Estimates, from a fitted model

Each compound, then its ML-estimated Debye temperature θ_D [K]
LuAl2Zr, 360
HoV2BiO8, 353
Ho4CdRh, 198
LaRuB3, 517
Co3Se2, 309
CsPO3, 229
Pd3Ir4Al4 (I-43m), 310
Mn2.91Pt0.09In, 293